Machine-learning estimates for materials that may not exist.

Task: estimate the ML-DFT (r2SCAN) result for CdAg₂Cl₈ in I422 (calculated at 300 K).
Answer: four-phonon percentage of the total scattering rate of heat-carrying phonons 18.8